Rough figures, taken from calculations and perturbed at random

approximate HSE06 predicts that La occupying one Al site as a nearest neighbour of Hf substituting for Al in alpha-Al2O3 [R-3c] has a binding energy for Hf_Al(-1) + La_Al(0) → Hf_Al–La_Al(-1) of 0.46 eV. approximate HSE06 predicts that the 1NN complex of Lu at a site normally held by Hf with Ta at a site normally held by Hf in monoclinic HfO2 has a binding energy evaluated at the host's own trapped hole's level of 0.14 eV. approximate HSE06 predicts that substitutional Ti on the Al sublattice paired with a Zr_Al substitution in w-AlN has a binding energy (attraction positive) for Ti_Al(+1) + Zr_Al(+1) → Ti_Al–Zr_Al(+2) of -0.74 eV. approximate HSE06 predicts that the F_N-Si_Ga pair in wurtzite GaN has a binding energy (positive if they attract) (between neutral defects) of -0.13 eV.